Calculated results with some random noise added

diamond-cubic Si (space group Fd-3m, cubic), Mg<sub>i</sub> diffusion, doubly positive
functional: approximate r2SCAN
migration energy (E<sub>m</sub>) for three-dimensional transport: 1.26 eV

monoclinic O<sub>2</sub>Zr (space group P2<sub>1</sub>/c, monoclinic), N<sub>i</sub> diffusion, triply negative
functional: approximate HSE06
remark: The r2SCAN search in 96 sites also met a path whose top is at only about 1.2 eV
E<sub>mig</sub> within the (1 0 0) plane: 2.14 eV